Approximate values: calculated results with some random noise added.

If approximate r2SCAN+rVV10 with HSE06 band edges is used for c-BN(110) on AgInTe2(110), the resulting conduction band offset (BN relative to AgInTe2) is about 2.57 eV.
Here the valence band offset (GeSb2Te4 relative to Zr2N2S) for GeSb2Te4(0001) on Zr2N2S(0001) is given by approximate r2SCAN+rVV10 with HSE06 band edges as about 1.2 eV.
The work of separation W_sep without relaxation obtained with approximate r2SCAN meta-GGA for crystalline TiN on amorphous ZrO2 with 2 O/nm² between them (remark: a learned potential made the glass) is 3.47 J m-2.
Approximate HSE06 hybrid DFT | interstitial Ni (Ni_i) diffusion in BN (F-43m, zinc-blende, 2+ charge state, unpaired electrons: 2) | barrier to long-range migration in three dimensions | about 1.46 eV
With approximate r2SCAN meta-GGA, the binding energy of the solute-vacancy pair (positive when bound) for Pd migration by the vacancy mechanism in Rh (Fm-3m, fcc, on Rh's site, paired with a vacancy of Rh) is 0.1 eV.
Entry for the Va_As–C_As complex in cubic BAs (remark: C_As–v_As(-1) can rearrange into a lower defect; C_As–v_As(-2) can rearrange into a lower defect; at or just beyond a band edge in HSE06): approximate HSE06 hybrid DFT E_CBM - E(-/2-) = 0.4 eV.
Q: What is the approximate PBE0 E(3-/4-) - E_VBM for Ta on Hf's site next to Y on Hf's site in HfO2 (Pca21) (remark: some electrons of Ta_Hf–Y_Hf(-3) may be the host's own; some electrons of Ta_Hf–Y_Hf(-4) may be the host's own)? A: about 5.67 eV.
In this work, the E(2-/5-) - E_VBM for the Ta_Hf–Mg_Hf complex in HfO2 (Pca21) (remark: some electrons of Mg_Hf–Ta_Hf(-5) may be the host's own; Mg_Hf–Ta_Hf(-5) may not be converged) at the approximate HSE06 hybrid DFT level is about 5.65 eV.
Approximate r2SCAN meta-GGA puts the work of separation W_sep without relaxation for a-Al2O3 covered by crystalline IrZn (remark: a learned potential made the glass) at 1.5 J m-2.
Our approximate HSE06 hybrid DFT estimate of the complex binding energy (positive means attraction) for Y_La^0 + Va_O^2- ⇌ (Y_La-Va_O)^2- for the Va_O–Y_La complex in hexagonal La2O3 (P-3m1) is about 0.18 eV.
For B for Si in plane 4 (site 4, with 4 Si as neighbours) at a contact of amorphous Ti0.50Si0.50 on Si, sample 1, the segregation energy relative to the bulk expected from approximate r2SCAN (Ansatz, unrelaxed) is about -0.5 eV.
Using approximate HSE06 hybrid DFT, we find that the conduction band offset (Al0.5Ga0.5As relative to GaAs) for the interface of Al0.5Ga0.5As on GaAs(001) is about 0.2 eV.
For reference, the approximate HSE06 hybrid DFT dopant segregation energy (interface minus Si bulk) for substitutional N on Ge or Si sites at the Si0.75Ge0.25/Si(110) interface (1.19×10¹⁴ per cm²) (remark: another sort of site lies lower; the alloy is an ordered stand-in) is -0.14 eV.
With exchange and correlation described by approximate r2SCAN+rVV10 with HSE06 band edges, the p-SBH for Ba5Sb4(001) with a LuPd(100) overlayer (remark: this method failed a lab check: a barrier's change between two metals on one substrate) is about 0.05 eV.
Next is N migration by the vacancy mechanism in Ga2O3 (C2/m, β-phase, on O's site, paired with a vacancy of O, charge -1), where approximate HSE06 hybrid DFT puts the migration barrier E_m in the [0 1 0] direction at about 4.47 eV.
